Estimates, from a fitted model

For each compound: ML-estimated energy gap [eV]; ML-estimated formation enthalpy [eV/atom]
Ti<sub>2</sub>Tm<sub>2</sub>Si<sub>3</sub>O<sub>13</sub> | 3.87, -3.4
lanthanum bismuth gallium oxide (La<sub>0.02</sub>Bi<sub>1.98</sub>Ga<sub>4</sub>O<sub>9</sub>) | 2.81, -1.9
lithium cobalt selenide (LiCoSe<sub>2</sub>) | 0.62, -0.75
neodymium hafnium copper oxide (Nd<sub>2</sub>HfCuO<sub>6</sub>) | 1.97, -3.2
BiSeVO5 | 2.33, -1.6
GaCu0.97Ni0.03O2 | 2.56, -1.6
CuGaS<sub>1.7</sub>Se<sub>0.3</sub> | 2.25, -0.71
YbOBr<sub>0.25</sub>I<sub>0.75</sub> | 2.76, -2.8
Ba<sub>3</sub>BiAs<sub>3</sub>O<sub>12</sub> | 3.57, -2.2
Ba<sub>3</sub>SbS<sub>5</sub> | 2.55, -1.8
Fe<sub>4</sub>Ba<sub>5</sub>Te<sub>4</sub>S<sub>7</sub> | 0.64, -1.4
Cd2TeS | 1.66, -0.62
NbCa<sub>2</sub>C<sub>2</sub>S<sub>4</sub>N<sub>3</sub> | 2.63, -0.9
Mg<sub>4</sub>P<sub>3</sub>Rb | 1.89, -0.8
Sr<sub>4</sub>Sb<sub>0.6</sub>Bi<sub>5.4</sub>Se<sub>13</sub> | 0.57, -1.0
lithium dysprosium scandium antimonide (Li<sub>3</sub>Dy<sub>0.92</sub>Sc<sub>0.08</sub>Sb<sub>2</sub>) | 0.51, -0.9